Output of a DFT surrogate for possibly hypothetical materials

Formula; Theory; Remark; Electron barrier height [eV]
amorphous Al0.8Mg0.2S1.4 on GaN; ML-r2SCAN with hybrid band edges; "a learned potential made the glass; this method failed a lab check"; 1.89
a-Zr0.6Si0.4O2 on a GaSb substrate; ML-r2SCAN with hybrid band edges; "a learned potential made the glass; this method failed a lab check"; 2.37
a-Sr0.6Hf0.4O1.4 on a Si substrate; ML-r2SCAN with hybrid band edges; "a learned potential made the glass; this method failed a lab check"; 1.35
a-Ga0.8Ge0.2O1.6 on a 4H-SiC substrate; ML-r2SCAN with hybrid band edges; "a learned potential made the glass; this method failed a lab check"; -0.82
a-BeO on an InGaAs2 substrate; ML-r2SCAN with hybrid band edges; "a learned potential made the glass; this method failed a lab check"; 4.26
a-HfO1.71N0.19 on a Ge substrate; ML-r2SCAN with hybrid band edges; "a learned potential made the glass; this method failed a lab check"; 2.39
a-Dy0.6Ga0.4O1.5 on a single-layer MoTe2 substrate; ML-r2SCAN with hybrid band edges; "a learned potential made the glass; this method failed a lab check; 4f levels left out"; 1.85
a-Y0.8Nb0.2O1.7 on an InGaAs2 substrate; ML-r2SCAN with hybrid band edges; "a learned potential made the glass; this method failed a lab check"; 2.39
a-P0.7Mg0.3O2.05 on an InAs substrate; ML-r2SCAN with hybrid band edges; "a learned potential made the glass; this method failed a lab check"; 5.11
a-Hf0.8Sr0.2O1.8 on a SiGe substrate; ML-r2SCAN with hybrid band edges; "a learned potential made the glass; this method failed a lab check"; 2.16
amorphous Ge0.7Nb0.3O1.45 on InGaAs2; ML-r2SCAN with hybrid band edges; "a learned potential made the glass; this method failed a lab check"; 1.89
a-Hf0.9Sr0.1O1.9 on a 4H-SiC substrate; ML-r2SCAN with hybrid band edges; "a learned potential made the glass; this method failed a lab check"; 0.83
a-P0.9B0.1O2.4 on a single-layer WS2 substrate; ML-r2SCAN with hybrid band edges; "a learned potential made the glass; this method failed a lab check"; 2.41
a-Si0.8Ga0.2O1.38N0.35 on a single-layer MoTe2 substrate; ML-r2SCAN with hybrid band edges; "a learned potential made the glass; this method failed a lab check"; 1.48
amorphous Ti0.9Tb0.1S1.95 on 4H-SiC; ML-r2SCAN with hybrid band edges; "a learned potential made the glass; this method failed a lab check; 4f levels left out"; 0.02
a-Si0.5Ga0.5O1.27N0.32 on a GaN substrate; ML-r2SCAN with hybrid band edges; "a learned potential made the glass; this method failed a lab check"; 1.84
a-Zr0.9Sr0.1O1.9 on a Si substrate; ML-r2SCAN with hybrid band edges; "a learned potential made the glass; this method failed a lab check"; 1.25
a-Be0.7Nb0.3O1.45 on a 4H-SiC substrate; ML-r2SCAN with hybrid band edges; "a learned potential made the glass; this method failed a lab check"; 0.17
a-Ga0.7Al0.3O1.5 on a 4H-SiC substrate; ML-r2SCAN with hybrid band edges; "a learned potential made the glass; this method failed a lab check"; -0.61
a-BaO on an InGaSb2 substrate; ML-r2SCAN with hybrid band edges; "a learned potential made the glass; this method failed a lab check"; 1.87
amorphous Zr0.6Dy0.4O1.54N0.17 on GaN; ML-r2SCAN with hybrid band edges; "a learned potential made the glass; this method failed a lab check; 4f levels left out"; 1.26
a-Ga0.7Ta0.3O1.8 on a single-layer WS2 substrate; ML-r2SCAN with hybrid band edges; "a learned potential made the glass; this method failed a lab check"; 0.64
a-TaS1.82N0.45 on a single-layer WSe2 substrate; ML-r2SCAN with hybrid band edges; "a learned potential made the glass; this method failed a lab check"; 0.15
a-Hf0.8Tm0.2O1.9 on a Ge substrate; ML-r2SCAN with hybrid band edges; "a learned potential made the glass; this method failed a lab check; 4f levels left out"; 2.76
a-Ca0.9Ti0.1O1.1 on a GaN substrate; ML-r2SCAN with hybrid band edges; "a learned potential made the glass; this method failed a lab check"; 1.29
a-Zr0.7Sn0.3O1.22N0.52 on a single-layer WSe2 substrate; ML-r2SCAN with hybrid band edges; "a learned potential made the glass; this method failed a lab check"; 0.25
amorphous Al0.9Be0.1O1.24N0.14 on Si; ML-r2SCAN with hybrid band edges; "a learned potential made the glass; this method failed a lab check"; 1.49
a-B0.9Be0.1O1.45 on a single-layer MoS2 substrate; ML-r2SCAN with hybrid band edges; "a learned potential made the glass; this method failed a lab check"; 3.68
a-Pr0.7Ca0.3O1.35 on a 3C-SiC substrate; ML-r2SCAN with hybrid band edges; "a learned potential made the glass; this method failed a lab check; 4f levels left out"; 2.47
a-SiZrO4 on a SiGe3 substrate; ML-r2SCAN with hybrid band edges; "a learned potential made the glass; this method failed a lab check"; 2.62
amorphous Hf0.9P0.1O2.05 on InGaP2; ML-r2SCAN with hybrid band edges; "a learned potential made the glass; this method failed a lab check"; 2.25
a-Si0.8Mg0.2O1.8 on a GaSb substrate; ML-r2SCAN with hybrid band edges; "a learned potential made the glass; this method failed a lab check"; 3.56